Estimated by a model fitted to DFT

ML-r²SCAN+rVV10 predicts that a cubic V$_{3}$Sb(111)/monoclinic Ni$_{5}$Ge$_{3}$(100) stack has a work of separation (WoS) of 4.33 J/m2.

ML-r²SCAN+rVV10 predicts that a hexagonal AuSn(10$\bar{1}$1)/cubic NiMnSb(100) stack has a work of separation (WoS) of 2.38 J/m2.

ML-r²SCAN+rVV10 predicts that a face-centered cubic Pb(110)/cubic NbO(100) stack has a work of separation (WoS) of 2.1 J/m2.

ML-r²SCAN+rVV10 predicts that a cubic InAs(110)/cubic ZrO$_{2}$(110) stack has a work of separation (WoS) of 0.84 J/m2.

ML-r²SCAN+rVV10 predicts that Ru(0001) on rock salt-structured KBr(110) (remark: this method failed a lab check: a work of adhesion's change between two substrates) has an interfacial cleavage energy of 0.69 J/m2.

ML-r²SCAN+rVV10 gives a TiAl3-type NbGa$_{3}$(101)/rhombohedral Fe$_{2}$O$_{3}$(01$\bar{1}$2) stack (remark: this method failed a lab check: work of separation) a work of separation (WoS) of 1.49 J/m2.

ML-r²SCAN+rVV10 gives an A15 W(110)/B2 TmTl(110) stack a work of separation (WoS) of 3.35 J/m2.

ML-r²SCAN+rVV10 predicts that I4/m Nb5Te4(110) on Cmcm CaAg(010) has a work of separation (WoS) of 0.93 J/m2.

ML-r²SCAN+rVV10 predicts that an α-GaF$_{3}$(01$\bar{1}$2)/rhombohedral NaHF$_{2}$(11$\bar{2}$0) stack has a work of separation (WoS) of 1.21 J/m2.

ML-r²SCAN+rVV10 gives a hexagonal WC(11$\bar{2}$0)/orthorhombic Si$_{2}$N$_{2}$O(010) stack (remark: this method failed a lab check: work of separation) a work of separation (WoS) of 3.82 J/m2.

ML-r²SCAN+rVV10 predicts that a rock-salt NbN(100)/cubic GaN(100) stack (remark: this method failed a lab check: work of separation) has a work of separation (WoS) of 3.98 J/m2.

ML-r²SCAN+rVV10 gives Ce(111) on wurtzite-structured AlN(10$\bar{1}$0) (remark: this method failed its lab check) an interfacial cleavage energy of 2.37 J/m2.

ML-r²SCAN+rVV10 predicts that a SnSe(100) (Pnma)/cubic FeSi(110) stack has a work of separation (WoS) of 1.19 J/m2.

ML-r²SCAN+rVV10 gives a cubic CdS(110)/cubic Mg$_{2}$Sn(111) stack a work of separation (WoS) of 0.84 J/m2.

ML-r²SCAN+rVV10 gives a tetragonal Sn(110)/cubic RbCl(100) stack (remark: this method failed a lab check: work of separation) a work of separation (WoS) of 0.22 J/m2.

ML-r²SCAN+rVV10 predicts that a monoclinic ZrTe$_{3}$(001)/orthorhombic YGe$_{3}$(010) stack has a work of separation (WoS) of 1.77 J/m2.

ML-r²SCAN+rVV10 gives a cubic TaIr$_{3}$(100)/cubic TiIr$_{3}$(100) stack a work of separation (WoS) of 8.07 J/m2.

ML-r²SCAN+rVV10 predicts that La(001) on CrB-structured YSi(111) (remark: this method has passed no lab check, and failed one on pairs that react) has an interfacial cleavage energy of 1.75 J/m2.

ML-r²SCAN+rVV10 gives a pyrite-type PdAs$_{2}$(100)/hexagonal NbN(10$\bar{1}$0) stack a work of separation (WoS) of 1.12 J/m2.

ML-r²SCAN+rVV10 predicts that a cubic Ca$_{3}$SnO(110)/rhombohedral Ba$_{2}$NF(10$\bar{1}$4) stack has a work of separation (WoS) of 0.88 J/m2.

ML-r²SCAN+rVV10 predicts that a cubic Ir$_{3}$Ge$_{7}$(100)/tetragonal TmOI(001) stack (remark: this method failed a lab check: work of separation) has a work of separation (WoS) of 0.42 J/m2.

ML-r²SCAN+rVV10 predicts that I41/a SrWO4(001) on Pnnm OsP2(101) has a work of separation (WoS) of 0.53 J/m2.

ML-r²SCAN+rVV10 gives a bcc Cs(111)/hexagonal NdGa$_{2}$(0001) stack a work of separation (WoS) of 0.9 J/m2.

ML-r²SCAN+rVV10 gives a body-centered cubic Nb(100)/hexagonal Ti(10$\bar{1}$0) stack a work of separation (WoS) of 4.23 J/m2.